According to ML-HSE06, Co₂Cs₃MgRhSe₈ (P-4) has an energy advantage of parallel spin alignment over the best alternative arrangement of -49 meV per magnetic atom.

At the ML-r²SCAN level, Al₅Ca₂Pt₁₂ (C222) shows an intensity reflection coefficient at 633 nm of 56.5 %.